Machine-learning estimates, not calculations

At the ML-estimated DFT-HSE06 level, a N-on-O substitution complexed with a vanadium interstitial in baddeleyite-type HfO₂ shows an association energy for N_O[+2] + vanadiumᵢ[+3] → (N_O–vanadiumᵢ)[+5] (positive if bound) of -0.82 eV. According to ML-predicted DFT-HSE06, the Ti_Ga–Crᵢ center in beta-Ga₂O₃ has an association energy for Ti_Ga[+1] + Crᵢ[+2] → (Ti_Ga–Crᵢ)[+3] (positive if bound) of -0.75 eV. At the estimated DFT-HSE06 level, the Beᵢ–Beᵢ center in quartz-type GeO₂ shows an association energy for EF at the CBM (positive if bound) of 0.78 eV. At the estimated DFT-HSE06 level, the Si_O–Te_O center in alpha-Al₂O₃ (R-3c) shows an association energy for EF at midgap (positive if bound) of 1.64 eV. At the ML-estimated DFT-HSE06 level, the N_As–Nb_Ga center in GaAs shows an association energy for neutral pair from neutral constituents (positive if bound) of 0.5 eV. At the surrogate DFT-HSE06 level, N on O's site next to Zn on Si's site in α-quartz SiO2 (P3221) shows an association energy for EF at the VBM (positive if bound) of 3.87 eV. At the surrogate DFT-HSE06 level, Au on Ge's site next to O on Ge's site in zinc-blende SiGe (F-43m) (an ordered alloy) shows an association energy for Au_Ge[−1] + O_Ge[+1] → (Au_Ge–O_Ge)[0] (positive if bound) of 1.23 eV. According to ML-predicted DFT-HSE06, the Mg_Zn–Se_O center in ZnO has an association energy for Mg_Zn[0] + Se_O[+2] → (Mg_Zn–Se_O)[+2] (positive if bound) of -0.14 eV. According to ML-predicted DFT-HSE06, Be on In's site next to Y on In's site in InGaZnO4 (P2/m) (an ordered alloy) has an association energy for Be_In[−1] + Y_In[0] → (Be_In–Y_In)[−1] (positive if bound) of 0.2 eV. At the ML-estimated DFT-HSE06 level, N on O's site next to Sc on Ti's site in tetragonal SrTiO3 (I4/mcm) shows an association energy for N_O[+4] + Sc_Ti[−1] → (N_O–Sc_Ti)[+3] (positive if bound) of 0.15 eV. At the ML-estimated DFT-HSE06 level, Ti on Al's site next to interstitial Ni in wurtzite AlN (P63mc) shows an association energy for EF at the VBM (positive if bound) of -1.28 eV. According to surrogate DFT-HSE06, the Ga_Mg–Te_O center in MgO has an association energy for Ga_Mg[+1] + Te_O[+4] → (Ga_Mg–Te_O)[+5] (positive if bound) of -0.95 eV. At the estimated DFT-HSE06 level, a H interstitial complexed with a vanadium interstitial in bixbyite In₂O₃ shows an association energy for neutral pair from neutral constituents (positive if bound) of 0.01 eV. At the surrogate DFT-HSE06 level, Ba on In's site next to Be on In's site in zinc-blende InP (F-43m) shows an association energy for Ba_In[0] + Be_In[−1] → (Ba_In–Be_In)[−1] (positive if bound) of 0.61 eV. At the surrogate DFT-HSE06 level, the Nb_Zr–Feᵢ center in m-ZrO₂ shows an association energy for EF at the CBM (positive if bound) of 0.13 eV. According to surrogate DFT-HSE06, the As_O–B_Si center in zircon-type HfSiO₄ has an association energy for neutral pair from neutral constituents (positive if bound) of 3.35 eV.